Neural-network predictions for possibly hypothetical materials (not calculations)

With ML-r2SCAN, we obtain for MgAl2GeO6 (C2/c, No. 15) (absolute temperature 300 K) a lattice contribution to thermal conductivity in the isotopically pure limit of 9 W/(m K).
Calculations on La4SbO4I (C2/m, No. 12) with ML-r2SCAN yield an isotropic average of the lattice thermal conductivity tensor at 300 K without isotopic disorder (phonon Boltzmann equation, r2SCAN meta-GGA) of 2.9 W/(m K).
Calculations on CsNaLiAlO3 (Cc) (at 300 K) with ML-r2SCAN yield a lattice contribution to thermal conductivity in the isotopically pure limit of 2.3 W/(m K).
With ML-r2SCAN+U, we obtain for Ba2Mn2O5 (Pbam) (at 300 K) a lattice contribution to thermal conductivity in the isotopically pure limit of 6 W/(m K).